Source of all values: a machine-learned model estimating the named method's output, not calculations or measurements. Some random noise has been added.

Density functional theory with surrogate HSE06 puts the pair binding energy for one W atom in an interstitial position as a nearest neighbour of substitutional Bi on the Si site in SiGe, ordered as zinc blende (the real alloy is random) (remark: all defects neutral) at -0.25 eV.
Based on surrogate HSE06, the binding energy (drop in energy from two distant neutral defects to one neutral pair) for Mn on the Ge sublattice and interstitial Mo on neighbouring sites in Ge is estimated at 2.9 eV.
The interstitial detachment energy (cost of moving the added interstitial far from the cluster, all species neutral) that surrogate HSE06 assigns to the F_i defect held at the vacancy-centred NV cluster in silicon is 3.4 eV.
The surrogate HSE06 functional places the pairwise binding energy for the vanadium interstitial as a nearest neighbour of substitutional Be on the Si site in silicon (remark: all defects neutral) at 2.5 eV.
Note that the surrogate HSE06 incremental binding energy (separate cluster and interstitial minus the combined complex, all neutral) for the vacancy-centred C3V cluster in germanium after capturing a single Pt interstitial is 3.2 eV.
When Ta at an interstitial site bound to a cluster of one Al substituted next to a vacancy in Si (remark: all defects neutral) is treated with surrogate HSE06, the incremental interstitial binding energy is 2.5 eV.
For a pair of adjacent defects in SiGe, ordered as zinc blende (the real alloy is random) comprising substitutional Au on the Si site and La on the Ge sublattice (remark: all defects neutral), the binding energy at the surrogate HSE06 level of theory is about 2.0 eV.
For the pair binding energy of the nearest-neighbour pair of a single Na atom replacing Ge and Be at a site normally held by Si in SiGe, ordered as zinc blende (the real alloy is random) (remark: all defects neutral), surrogate HSE06 yields 1.62 eV.
[surrogate HSE06] The incremental binding energy (separate cluster and interstitial minus the combined complex, all neutral) for the dopant-decorated vacancy Te3V in silicon after capturing interstitial Pd is 1.81 eV.
For interstitial Ti trapped by a complex of one vacancy and two Al on adjoining lattice sites in Si, the incremental binding energy (separate cluster and interstitial minus the combined complex, all neutral) at the surrogate HSE06 level of theory is 2.07 eV.
Question: For the nearest-neighbour configuration of Ru at an interstitial site and Na substituting for Ge in SiGe (F-43m), what is the pair dissociation energy (energy needed to split the neutral pair into isolated neutral defects) in surrogate HSE06? Answer: about 2.9 eV.
The pairwise binding energy that surrogate HSE06 assigns to the 1NN complex of substitutional Cd on the Si site with one Cr atom in an interstitial position in silicon (remark: all defects neutral) is 2.1 eV.
Property: binding energy (cost of moving the two defects far apart, all species neutral); system: SiGe, ordered as zinc blende (the real alloy is random) with Fe on the Ge sublattice sitting right next to Li at an interstitial site; surrogate HSE06 value: about 1.41 eV.
For the binding energy of the added interstitial for one vanadium atom in an interstitial position held at a cluster of one Sb substituted next to a vacancy in Si (Fd-3m) (remark: all defects neutral), the surrogate HSE06 value is about 2.6 eV.
